These calculated values have been blurred a little, so none is exact

1. sapphire (Al2O3), C on Al's site next to Y on Al's site: approximate HSE06 (remark: C_Al–Y_Al(-4) has rearranged away from the named sites; the host may rearrange around C_Al–Y_Al(-4); the host may rearrange around C_Al(-3)) binding energy (positive if they attract) (C_Al(-3) + Y_Al(0) + e⁻ → C_Al–Y_Al(-4)) 2.2 eV
2. α-quartz SiO2 (P3221), Cu at an interstitial site in the first coordination shell of one Sn atom in place of a host Si atom: approximate HSE06 binding energy (positive if they attract) (Fermi level at the valence band's top) 0.38 eV
3. wurtzite ZnO (P63mc), Al on Zn's site next to Ga on Zn's site: approximate HSE06 binding energy (positive if they attract) (between neutral defects) 0.03 eV
4. diamond cubic silicon (Fd-3m), pair made of an Au substitutional and interstitial vanadium: approximate HSE pair binding energy for Au_Si⁰ + vanadium_i¹⁺ ⇌ (Au_Si–vanadium_i)¹⁺ (positive = bound) 1.2 eV